Within ML-HSE06, As at the O position in Mg<sub>6</sub>TiO<sub>8</sub> in Fm-3m, cubic (remark: further charges may be stable) is found to have a (+/0) charge transition level above the VBM of 3.0 eV.

Within an ML model of a dielectric-dependent hybrid + spin-orbit coupling, the CaSnO<sub>3</sub>/NaNb<sub>0.75</sub>Sb<sub>0.25</sub>O<sub>3</sub> interface grown on LSAT(001) (remark: this method failed a lab check) is found to have a CBM of the second layer relative to the first layer of -1.1 eV.

Within an ML model of a dielectric-dependent hybrid + spin-orbit coupling, the PbSnO<sub>3</sub>/KNbO<sub>3</sub> interface grown on BaSnO<sub>3</sub>(001) (remark: this method failed a lab check) is found to have a VBM of the first layer relative to the second layer of 0.2 eV.

Within ML-r2SCAN, Ac<sub>3</sub>NpP<sub>2</sub>N<sub>8</sub> in P1, triclinic is found to have an estimated VBM–CBM gap of 0.7 eV.

PaVGaIr3 in P4/mmm was studied in ML-r2SCAN, where its plasma energy equals 3.8 eV.

SnCrO4 in I41md was studied in ML-r²SCAN+U, where its bulk modulus B equals 223 GPa.

Within ML-r²SCAN+rVV10, CsRb7Ca7Bi7SBr44 in P-1 is found to have a formation enthalpy of -1.6 eV/atom.

Within ML-HSE06, K<sub>2</sub>PdSi<sub>5</sub>S<sub>12</sub> in P4/n, tetragonal is found to have an estimated VBM–CBM gap of 2.6 eV.

the interface between Sn(100) and Ti-terminated Ti<sub>2</sub>SC(0001) was studied in ML-r²SCAN+rVV10 (remark: this method failed a lab check), where its work of separation equals 3.3 J/m².

Within ML-HSE06, YHS<sub>2</sub> in P6<sub>3</sub>, hexagonal is found to have an estimated VBM–CBM gap of 3.4 eV.

Zn<sub>3</sub>BeIn<sub>8</sub>O<sub>16</sub> in P-4m2, tetragonal was studied in ML-r2SCAN, where its bulk modulus B equals 162 GPa.

Within ML-r²SCAN, quasi-harmonic to first order, ordered BeSn<sub>0.25</sub>Ge<sub>0.75</sub>N<sub>2</sub> in P-4m2, tetragonal is found to have a r2SCAN-calculated average linear thermal expansivity at T = 300 K of 4 ppm/°C.

Within ML-r2SCAN, MnCu12In3 in P4/mmm is found to have a bulk modulus B of 130 GPa.

Within ML-r²SCAN+rVV10, amorphous As<sub>40</sub>Te<sub>36</sub>Se<sub>24</sub> (at.%) (remark: a learned potential made the glass) is found to have a formation energy E<sub>f</sub> of 0.1 eV/atom.

amorphous Al37Hf37Zr18Mo8 oxide was studied in ML-r²SCAN+rVV10 (remark: a learned potential made the glass), where its elastic modulus equals 139 GPa.

Within ML-r2SCAN, CaNiAl<sub>4</sub> in Cmcm, orthorhombic is found to have a plasma energy of 5.1 eV.